Surrogate-model predictions

* m-hafnium dioxide, Be_Hf-N_i pair: ML-estimated HSE06 hybrid DFT (remark: shallow levels aren't counted) transition level below conduction band (-1/-3) 2.2 eV